1. CuAlP2Se6 (#146): ML-r2SCAN+rVV10 vibrational free energy (1000 K) -386 meV/atom
2. (1 1 0) yttrium thiophosphate surface (#73): ML-r2SCAN+rVV10 tensile surface stress averaged over directions 0.1 N/m
3. Cs5Ti4In3Ge6Bi2O30 (#156): ML-r2SCAN shifted to the HSE06 gap direct absorption at 589 nm 0 per μm
4. AgUF6 (R-3): ML-r2SCAN+U distance to the next conduction band of its spin 0.0 eV
5. Ca2GaAu7 (P4mm): ML-r2SCAN meta-GGA interband ε2 (2 eV) 10
6. Rh3Fe7Be2 (#166): ML-r2SCAN meta-GGA lead of parallel spins over the best other order 64 meV per magnetic atom
7. Sr6In5 (Immm): ML-r2SCAN meta-GGA colour CIELAB (L*) 80
8. YOs2Si2 (#139): ML-r2SCAN meta-GGA resistivity times mean free path along worst axis 14 ×10⁻¹⁶ Ω m²